Machine-learning estimates, not calculations

Ta(110) on top of SrO(001) / estimated r2SCAN+rVV10 (remark: this method failed a lab check: a work of adhesion's change between two substrates) / interface separation energy 1.29 J/m²